# Properties predicted by machine learning for possibly hypothetical materials (not first-principles results)

ML-r²SCAN predicts that a neutral Te vacancy defect in hafnium telluride (Hf2Te11) (Amm2, No. 38) (Te-rich) has an energy of formation of 0.4 eV.
ML-r2SCAN+rVV10 gives the P-31m CaSb2O6(11-20)/Fm-3m CeO2(111) interface (remark: this method failed a lab check) a work of separation of 1.6 J m⁻².
ML-r2SCAN+rVV10 gives CdBr3Cl2 (P-1, No. 2) a mh* of 2.9 m_e.
ML-r2SCAN+rVV10 predicts that the (210) face of W3Sn intermetallic (Pm-3n, No. 223) has a vacuum work function of 4.5 eV.
ML-HSE gives rubidium cadmium plutonium oxide (Rb2CdPu3O12) (P1, No. 1) an estimated bandgap of 2.5 eV.
ML-r²SCAN gives tantalum bismuth selenide (Ta8BiSe) (P42/mmc, No. 131) a shear modulus of 45 GPa.
ML-r²SCAN predicts that a neutral Ba vacancy defect in Ba3RhIn5 intermetallic (P-62m, No. 189) (Ba-rich) has an energy of formation of 2.3 eV.
ML-HSE gives the (10-10) face of rubidium tin fluoride (Rb2SnF6) (P-3m1, No. 164) (from the bulk band edges) an E_vac − E_VBM of 9.1 eV.